In$_{0.125}$Al$_{0.5}$Ga$_{0.375}$As/InAlAs (31.25% In) heterojunction (substrate: GaAs(001)) by ML-HSE06 + SOC (remark: this method failed a lab check) → hole barrier from In$_{0.125}$Al$_{0.5}$Ga$_{0.375}$As into In$_{0.3125}$Al$_{0.6875}$As 0.0 eV
TiS$_{2}$/monolayer WSSe (S side down) contact by ML-r2SCAN+rVV10 → unrelaxed work of separation W$_{sep}$ 0.3 J/m^2
Ca$_{2}$BiO$_{2}$(AsO$_{4}$) (No. 36), Tl dopant on an As site by ML-hybrid DFT (HSE06) (remark: further charges may be stable) → (−/0) CTL above the VBM 1.2 eV
titanium dinitride (TiN$_{2}$) (No. 13) by ML-DFT (r2SCAN) → plasma frequency 2.3 eV
amorphous HfNaO$_{x}$ (Hf:Na = 94:6) by ML-r2SCAN+rVV10 (remark: a learned potential made the glass) → density 9.3 g/cm³
amorphous Mg89La11 oxynitride with 15% N by ML-r2SCAN with HSE06's shift (remark: a learned potential made the glass; this method failed a lab check) → predicted Tauc bandgap E$_{g}$ 3.4 eV
CuAlSnSe$_{4}$ (No. 82), Mg dopant on a Cu site, in the growth that favours it most by ML-r2SCAN+rVV10 with HSE06 band edges (remark: further charges may be stable) → formation energy (E$_{F}$ = E$_{g}$/2) 0.4 eV
CoAl(110) on Ta2O5(100) (B-type pentoxide structure) by ML-r2SCAN+rVV10 (remark: this method failed a lab check) → work of separation W$_{sep}$ 1.2 J/m^2
AgFeSe$_{2}$(100) slab (No. 122) by ML-DFT (r2SCAN) → VBM depth below vacuum 5.9 eV
gallium selenide (GaSe) (No. 160), Sb dopant on a Se site by ML-r2SCAN+rVV10 with HSE06 band edges (remark: further charges may be stable) → (−/0) CTL above the VBM 0.1 eV
amorphous tellurium oxynitride (TeON$_{0.667}$) by ML-DFT (r2SCAN) (remark: a learned potential made the glass) → ΔE$_{f}$ -0.9 eV atom⁻¹
rock-salt KF(100)/orthorhombic RbO(011) interface by ML-r2SCAN+rVV10 (remark: this method failed a lab check) → work of separation W$_{sep}$ 0.2 J/m^2
cubic GeTe(111) with a tetragonal Zr$_{3}$GeO$_{8}$(001) overlayer by ML-r2SCAN+rVV10 with HSE06 band edges → hole barrier from Zr$_{3}$GeO$_{8}$ into GeTe -4.6 eV
amorphous Ge–Si–Se (32 at.% Ge, 11 at.% Si and 57 at.% Se) by an ML model of a learned potential → density 4.2 g/cm³
lead pyroarsenate (Pb$_{2}$As$_{2}$O$_{7}$) (No. 12) by ML-r2SCAN+rVV10 → ε$_{s}$ 19
RbCrP$_{2}$S$_{7}$ (No. 5), Au dopant on a S site by ML-hybrid DFT (HSE06) (remark: further charges may be stable) → (0/+) CTL above the VBM 1.3 eV